Values estimated by a neural network for possibly hypothetical materials (not calculations)

With ML-HSE06 + spin-orbit coupling, we obtain for Hg0.0625Zn0.9375S0.6875Te0.3125/Al0.3125Ga0.6875P on GaAs(001) (remark: this method failed a lab check) a conduction band discontinuity ΔEc (positive if higher in Al0.3125Ga0.6875P) of -0.02 eV.
With ML-HSE06 + spin-orbit coupling, we obtain for InAs/AlP on GaAs(001) (remark: this method failed a lab check) a conduction band discontinuity ΔEc (positive if higher in AlP) of 0.35 eV.
With ML-HSE06 + spin-orbit coupling, we obtain for the interface of In0.125Al0.0625Ga0.8125Sb with InxGa1−xSb (x = 0.5625), strained to GaSb (001) (remark: this method failed a lab check) a conduction band discontinuity ΔEc (positive if higher in In0.5625Ga0.4375Sb) of -0.11 eV.
With ML-HSE06 + spin-orbit coupling, we obtain for AlSb/In0.5Ga0.5As0.625P0.375 on GaAs(110) (remark: this method failed a lab check) a conduction band discontinuity ΔEc (positive if higher in In0.5Ga0.5As0.625P0.375) of 0.13 eV.
With ML-HSE06 + spin-orbit coupling, we obtain for the interface of Si1−xGex (x = 0.5) with In0.0625Al0.9375As0.6875P0.3125, strained to GaAs (001) (remark: this method failed a lab check) a conduction band discontinuity ΔEc (positive if higher in In0.0625Al0.9375As0.6875P0.3125) of 0.13 eV.
With ML-HSE06 + spin-orbit coupling, we obtain for In0.875Ga0.125As/In0.1875Al0.75Ga0.0625As0.6875Sb0.3125 on InAs(110) (remark: this method failed a lab check) a conduction band discontinuity ΔEc (positive if higher in In0.1875Al0.75Ga0.0625As0.6875Sb0.3125) of 0.94 eV.
Calculations on the interface of In0.0625Ga0.9375As0.625Sb0.375 with InxAl1−xAs (x = 0.9375), strained to InAs (110) with ML-HSE06 + spin-orbit coupling (remark: this method failed a lab check) yield a conduction band discontinuity ΔEc (positive if higher in In0.9375Al0.0625As) of -0.11 eV.
Calculations on the interface of In0.1875Al0.8125As0.125Sb0.875 with AlSb, strained to GaSb (001) with ML-HSE06 + spin-orbit coupling (remark: this method failed a lab check) yield a conduction band discontinuity ΔEc (positive if higher in AlSb) of -0.01 eV.
With ML-HSE06 + spin-orbit coupling, we obtain for the interface of InP with In0.1875Al0.8125As0.8125Sb0.1875, strained to GaSb (001) (remark: this method failed a lab check) a conduction band discontinuity ΔEc (positive if higher in In0.1875Al0.8125As0.8125Sb0.1875) of 0.54 eV.
Calculations on In0.125Ga0.875As/AlAs on InP(001) with ML-HSE06 + spin-orbit coupling (remark: this method failed a lab check) yield a conduction band discontinuity ΔEc (positive if higher in AlAs) of 0.48 eV.
Calculations on the interface of GaAs1−xPx (x = 0.5) with Al0.4375Ga0.5625As0.5625P0.4375, strained to GaAs (001) with ML-HSE06 + spin-orbit coupling (remark: this method failed a lab check) yield a conduction band discontinuity ΔEc (positive if higher in Al0.4375Ga0.5625As0.5625P0.4375) of -0.10 eV.
Calculations on the interface of MgS with CdxMg1−xS (x = 0.625), strained to GaAs (001) with ML-HSE06 + spin-orbit coupling (remark: this method failed a lab check) yield a conduction band discontinuity ΔEc (positive if higher in Cd0.625Mg0.375S) of -1.02 eV.
Calculations on the interface of InxAl1−xSb (x = 0.8125) with CdSe1−xTex (x = 0.875), strained to Zn0.0625Cd0.9375Te (001) with ML-HSE06 + spin-orbit coupling (remark: this method failed a lab check) yield a conduction band discontinuity ΔEc (positive if higher in CdSe0.125Te0.875) of 0.07 eV.
Calculations on the interface of GaAs1−xSbx (x = 0.875) with In0.8125Ga0.1875As0.9375P0.0625, strained to InP (001) with ML-HSE06 + spin-orbit coupling (remark: this method failed a lab check) yield a conduction band discontinuity ΔEc (positive if higher in In0.8125Ga0.1875As0.9375P0.0625) of -0.87 eV.
With ML-HSE06 + spin-orbit coupling, we obtain for ZnSe/AlAs on InAs0.25P0.75(001) (remark: this method failed a lab check) a conduction band discontinuity ΔEc (positive if higher in AlAs) of 0.18 eV.
Calculations on the interface of InxGa1−xP (x = 0.5) with Si1−xGex (x = 0.6875), strained to Ge (110) with ML-HSE06 + spin-orbit coupling (remark: this method failed a lab check) yield a conduction band discontinuity ΔEc (positive if higher in Si0.3125Ge0.6875) of -0.25 eV.
With ML-HSE06 + spin-orbit coupling, we obtain for the interface of In0.9375Al0.0625As0.75Sb0.25 with AlxGa1−xSb (x = 0.0625), strained to Al0.25Ga0.75Sb (001) (remark: this method failed a lab check) a conduction band discontinuity ΔEc (positive if higher in Al0.0625Ga0.9375Sb) of 0.76 eV.
With ML-HSE06 + spin-orbit coupling, we obtain for the interface of In0.5625Ga0.4375As0.875P0.125 with InxAl1−xP (x = 0.875), strained to MgS0.8125Te0.1875 (110) (remark: this method failed a lab check) a conduction band discontinuity ΔEc (positive if higher in In0.875Al0.125P) of 0.39 eV.
With ML-HSE06 + spin-orbit coupling, we obtain for the interface of InxGa1−xAs (x = 0.3125) with AlxGa1−xAs (x = 0.4375), strained to AlAs (001) (remark: this method failed a lab check) a conduction band discontinuity ΔEc (positive if higher in Al0.4375Ga0.5625As) of 0.67 eV.
With ML-HSE06 + spin-orbit coupling, we obtain for AlAs0.5625Sb0.4375/Zn0.3125Cd0.6875S0.75Te0.25 on InP(001) (remark: this method failed a lab check) a conduction band discontinuity ΔEc (positive if higher in Zn0.3125Cd0.6875S0.75Te0.25) of -0.78 eV.
Calculations on the interface of InAs with InxGa1−xP (x = 0.5), strained to GaAs (001) with ML-HSE06 + spin-orbit coupling (remark: this method failed a lab check) yield a conduction band discontinuity ΔEc (positive if higher in In0.5Ga0.5P) of 0.79 eV.
Calculations on the interface of InxGa1−xAs (x = 0.5) with In0.6875Al0.3125As0.125P0.875, strained to GaAs (110) with ML-HSE06 + spin-orbit coupling (remark: this method failed a lab check) yield a conduction band discontinuity ΔEc (positive if higher in In0.6875Al0.3125As0.125P0.875) of 0.47 eV.
Calculations on the interface of GaAs1−xPx (x = 0.375) with Si1−xGex (x = 0.90625), strained to Ge (001) with ML-HSE06 + spin-orbit coupling (remark: this method failed a lab check) yield a conduction band discontinuity ΔEc (positive if higher in Si0.09375Ge0.90625) of -0.13 eV.
Calculations on the interface of Hg0.375Zn0.625S0.625Se0.375 with ZnS1−xTex (x = 0.375), strained to ZnSe (110) with ML-HSE06 + spin-orbit coupling (remark: this method failed a lab check) yield a conduction band discontinuity ΔEc (positive if higher in ZnS0.625Te0.375) of 0.90 eV.